A fitted model's guesses for materials that may not exist (not calculations).

Task: estimate the ML-HSE06 result for MnTiB2O6 [R-3].
Answer: electronic part of the relative permittivity (ε_el) 4.0